Surrogate-model predictions

compound	theory	remark	work of separation W_sep [J/m2]
Ta5N6(10-10) [P6_3/mcm]/HoMg(100) [Pm-3m] interface	ML-r2SCAN+rVV10	-	4.47
YCo5(10-10) [P6/mmm]/Cu3Au(100) [Pm-3m] interface	ML-r2SCAN+rVV10	-	3.64
PrPt2(111) [Fd-3m]/Hf(0001) [P6_3/mmc] interface	ML-r2SCAN+rVV10	-	3.7
P63/mmc Os(10-11) on P63/mmc PdTe(10-10)	ML-r2SCAN+rVV10	-	2.72
AgGaS2(101) [I-42d]/K2MgH4(001) [I4/mmm] interface	ML-r2SCAN+rVV10	-	0.53
NbIr(100) [P4/mmm]/MgF2(100) [P4_2/mnm] interface	ML-r2SCAN+rVV10	this method failed a lab check: work of separation	0.75
PbClF(001) [P4/nmm]/ZnRh2O4(100) [Fd-3m] interface	ML-r2SCAN+rVV10	-	1.12
HfIr3(100) [Pm-3m]/Ag2ZnSnS4(001) [I-42m] interface	ML-r2SCAN+rVV10	this method failed a lab check: work of separation	2.58
P6/mmm LaGa2(0001) on Ama2 Sr2GeSe4(010)	ML-r2SCAN+rVV10	this method failed a lab check: work of separation	2.2
BiVO4(010) [C2/c]/BiOF(001) [P4/nmm] interface	ML-r2SCAN+rVV10	-	0.69
LiTa3O8(110) [C2/c]/Ca2Ta2O7(110) [Fd-3m] interface	ML-r2SCAN+rVV10	-	0.64
ZrW2(110) [Fd-3m]/GaP(100) [F-43m] interface	ML-r2SCAN+rVV10	this method failed a lab check: work of separation	4.49
Pd7Se2(001) [P2_1/c]/NdAlO3(01-12) [R-3c] interface	ML-r2SCAN+rVV10	this method failed a lab check: work of separation	1.84
Rh2P(111) [Fm-3m]/BeS(110) [F-43m] interface	ML-r2SCAN+rVV10	this method failed a lab check: work of separation	0.91
Cr3C2(001) [Pnma]/YSi2(10-11) [P6/mmm] interface	ML-r2SCAN+rVV10	-	3.36
Ag(110) [Fm-3m]/InP(100) [F-43m] interface	ML-r2SCAN+rVV10	this method failed a lab check: work of separation	1.69